Estimates, from a fitted model

For each compound: ML-estimated Vickers hardness H_V [GPa]; ML-estimated thermal conductivity [W/(m K)]; ML-estimated highest Raman-active frequency [cm⁻¹]; ML-estimated bulk modulus K [GPa]; ML-estimated heat of formation [eV per atom]
Ni4 Zr1 6.0, 19, 314, 185, -0.42
Co1 Zn2 4.11, 31, 274, 109, -0.10
As1 Pd1 Rh1 2.73, 15, 271, 173, -0.51
H2 K1 S4 V1 1.33, 1.4, 1605, 15.9, -0.74
Ag1 Au1 Ge1 S4 Sr1 1.98, 0.55, 407, 42.3, -0.8
PbO1.909K0.059 4.39, 4.8, 641, 139, -1.0
HfCu3S4 2.43, 3.8, 376, 61, -0.9
Ti1.8Cr0.2Co 6.7, 9, 325, 154, -0.26
Ti1.015S1.95Zr0.05 (space group #164) 1.73, 4.9, 374, 45.7, -1.5
Sr3N0.92O0.06Sb0.06Bi0.94 (space group #221) 3.07, 1.4, 269, 49.9, -1.1
SmAlPd 5.1, 12, 278, 91, -0.9
Ni0.4Fe0.4Mn0.02Cr0.18 2.02, 29, 300, 163, -0.05
Ge3 Mo1 S6 (space group #15) 2.23, 2.6, 450, 29.2, -0.51
SiCuPt 5.4, 16, 378, 178, -0.44
Ir1 Si1 W1 11.5, 10, 445, 288, -0.43
B1 Zr1 20.3, 41, 651, 175, -0.8
Co3 N1 7.2, 6.7, 613, 207, 0.03
Al12 Y1 3.37, 52, 339, 78, -0.18
Al9F10 5.1, 4.7, 496, 56, -2.6
KBa2Er4ClO11 6.0, 1.5, 775, 111, -3.2
FeCuNiPd 2.37, 80, 269, 163, -0.09
Ir4 Pd2 Sc2 Si1 8.7, 12, 371, 224, -0.9
Co1.71Yb0.29FeGe 7.1, 12, 312, 168, -0.31
Cu3 O8 Zn3 (space group #227) 7.7, 5.3, 635, 158, -1.1